Predictions of a model fitted to DFT for possibly hypothetical materials:

[ML-r2SCAN with HSE06's shift] glassy magnesium zirconium oxide (Mg0.93Zr0.07O1.07) (remark: a learned potential made the glass; this method failed a lab check): predicted Tauc band gap = 4.52 eV
[ML-r2SCAN with HSE06's shift] amorphous Ti81Sb19 oxide (remark: a learned potential made the glass; this method failed a lab check): predicted Tauc band gap = 3.91 eV
[ML-r2SCAN with HSE06's shift] amorphous Al61Co21Ta18 oxide (remark: a learned potential made the glass; this method failed a lab check): predicted Tauc band gap = 4.55 eV
[ML-r2SCAN with HSE06's shift] glassy Ge-S-As-Se (29 at.% S, 15 at.% As and 10 at.% Se, balance Ge) (remark: a learned potential made the glass; this method failed a lab check): predicted Tauc band gap = 0.79 eV
[ML-r2SCAN with HSE06's shift] glassy Se-Te-Ge (29 at.% Te and 24 at.% Ge, balance Se) (remark: a learned potential made the glass; this method failed a lab check): predicted Tauc band gap = 1.14 eV
[ML-r2SCAN with HSE06's shift] glassy SiWMgHfON (13.5 at.% Si, 11.5 at.% W, 6.1 at.% Mg, 2.7 at.% Hf, 53 at.% O and 13.3 at.% N) (remark: a learned potential made the glass; this method failed a lab check): predicted Tauc band gap = 3.86 eV
[ML-r2SCAN with HSE06's shift] glassy Se-Ti-Te (30 at.% Ti and 21 at.% Te, balance Se) (remark: a learned potential made the glass; this method failed a lab check): predicted Tauc band gap = 1.35 eV
[ML-r2SCAN with HSE06's shift] glassy Ti-Hf-O (cation ratio Ti:Hf = 70:30) (remark: a learned potential made the glass; this method failed a lab check): predicted Tauc band gap = 4.10 eV
[ML-r2SCAN with HSE06's shift] glassy hafnium titanium aluminum scandium oxide (Ti/(Hf+Ti+Al+Sc) = 0.22, Al/(Hf+Ti+Al+Sc) = 0.16, Sc/(Hf+Ti+Al+Sc) = 0.15) (remark: a learned potential made the glass; this method failed a lab check): predicted Tauc band gap = 4.38 eV
[ML-r2SCAN with HSE06's shift] amorphous Si54Ta24Ge22 oxide (remark: a learned potential made the glass; this method failed a lab check): predicted Tauc band gap = 5.44 eV
[ML-r2SCAN with HSE06's shift] glassy aluminum barium lanthanum silicon oxide (Ba/(Al+Ba+La+Si) = 0.27, La/(Al+Ba+La+Si) = 0.16, Si/(Al+Ba+La+Si) = 0.14) (remark: a learned potential made the glass; this method failed a lab check): predicted Tauc band gap = 5.69 eV
[ML-r2SCAN with HSE06's shift] glassy tantalum tungsten barium oxide (W/(Ta+W+Ba) = 0.25, Ba/(Ta+W+Ba) = 0.17) (remark: a learned potential made the glass; this method failed a lab check): predicted Tauc band gap = 4.35 eV
[ML-r2SCAN with HSE06's shift] glassy Se-Ge-As (25 at.% Ge and 16 at.% As, balance Se) (remark: a learned potential made the glass; this method failed a lab check): predicted Tauc band gap = 1.51 eV
[ML-r2SCAN with HSE06's shift] glassy Si-S-Bi (39 at.% S and 21 at.% Bi, balance Si) (remark: a learned potential made the glass; this method failed a lab check): predicted Tauc band gap = 1.31 eV
[ML-r2SCAN with HSE06's shift] glassy HfAlON (30.9 at.% Hf, 5.9 at.% Al, 48.7 at.% O and 14.6 at.% N) (remark: a learned potential made the glass; this method failed a lab check): predicted Tauc band gap = 3.94 eV
[ML-r2SCAN with HSE06's shift] amorphous As17Ge3Se80 (remark: a learned potential made the glass; this method failed a lab check): predicted Tauc band gap = 1.53 eV
[ML-r2SCAN with HSE06's shift] glassy Te-Ge-As (14 at.% Ge and 2 at.% As, balance Te) (remark: a learned potential made the glass; this method failed a lab check): predicted Tauc band gap = 0.58 eV
[ML-r2SCAN with HSE06's shift] glassy Se-Si-As (33 at.% Si and 28 at.% As, balance Se) (remark: a learned potential made the glass; this method failed a lab check): predicted Tauc band gap = 1.84 eV
[ML-r2SCAN with HSE06's shift] glassy silicon lithium hafnium oxide (Li/(Si+Li+Hf) = 0.32, Hf/(Si+Li+Hf) = 0.13) (remark: a learned potential made the glass; this method failed a lab check): predicted Tauc band gap = 6.39 eV
[ML-r2SCAN with HSE06's shift] amorphous N70Si30 oxide (remark: a learned potential made the glass; this method failed a lab check): predicted Tauc band gap = 4.60 eV
[ML-r2SCAN with HSE06's shift] glassy silicon tin aluminum oxide (Sn/(Si+Sn+Al) = 0.33, Al/(Si+Sn+Al) = 0.24) (remark: a learned potential made the glass; this method failed a lab check): predicted Tauc band gap = 3.90 eV
[ML-r2SCAN with HSE06's shift] glassy tin indium silicon oxide (In/(Sn+In+Si) = 0.34, Si/(Sn+In+Si) = 0.09) (remark: a learned potential made the glass; this method failed a lab check): predicted Tauc band gap = 2.35 eV
[ML-r2SCAN with HSE06's shift] glassy indium niobium aluminum oxide (Nb/(In+Nb+Al) = 0.26, Al/(In+Nb+Al) = 0.04) (remark: a learned potential made the glass; this method failed a lab check): predicted Tauc band gap = 3.37 eV
[ML-r2SCAN with HSE06's shift] amorphous Ta89Al7Fe4 oxide (remark: a learned potential made the glass; this method failed a lab check): predicted Tauc band gap = 4.63 eV